Values estimated by a neural network

[ML-r²SCAN] Zr2Pd4Au3 (space group C2/m): permittivity at 633 nm (ε2) = 21.0